Properties predicted by machine learning for real and hypothetical materials (not simulated directly)

When the (221) surface plane of Na6Al6Cr2Te6S7 (C2) (from the bulk band edges) is calculated with ML-HSE06, the ionization energy is 5.1 eV. When the (0001) surface of ZnPd3Pt9Au (P3m1) is calculated with ML-r²SCAN, the surface energy is 1.1 J/m2. When Cs2RuOs(CP)6 (Fm-3m) is calculated with ML-r²SCAN+rVV10, the shear modulus is 64 GPa. We ran ML-r²SCAN on LaY2Te4 (Cmcm) and found that its bulk modulus is 51 GPa.